| crystal | space group | system | theory | remark | result |
|---|---|---|---|---|---|
| O-form P2O5 | - | point defect C_{O} | ML-DD-RSH-CAM | further charges may be stable | (0/−) charge transition level above the VBM 6.83 eV |
| Ba9 Fe2 Hf6 O24 | R-3 | - | ML-HSE06 | - | estimated band gap Eg 3.79 eV |
| Ni2 O8 Te3 | I-4 | - | ML-r²SCAN+U | - | average electron effective mass 4.4 m₀ |
| Ba3 O1 Sn1 | Pm-3m | (100)-oriented surface | ML-r²SCAN+rVV10 | - | γ_surf 0.70 J/m2 |
| Al1 Cu4 Ga4 | I4/mmm | - | ML-r2SCAN | - | estimated band gap Eg 0.00 eV |
| Ac1 F4 Rb1 | P4/mmm | - | ML-r2SCAN | - | average electron effective mass 0.55 m₀ |
| amorphous Sb21Ge68As11 | - | - | ML-r²SCAN+D3 | a learned potential made the glass | ΔEf -0.05 eV atom⁻¹ |
| CuZn(110)/TiO2-terminated BaTiO3(001) (cubic perovskite structure) interface | - | - | ML-r²SCAN+rVV10 | this method failed a lab check | W_sep 1.09 J/m2 |
| a-Fe30B26Co23Sc21 | - | - | ML-r2SCAN | a learned potential made the glass; the modulus is about 15% above a fully relaxed glass's | tensile modulus 140 GPa |
| Ca2 Hf1 Se4 | Pbam | - | ML-HSE06 | - | estimated band gap Eg 1.79 eV |
| Tb2O3 | C2/m | (10-1) surface | ML-r2SCAN | - | γ_surf 1.13 J/m2 |
| RhCN4H4 | P-1 | - | ML-r²SCAN+rVV10 | - | formation energy from the elements -0.03 eV atom⁻¹ |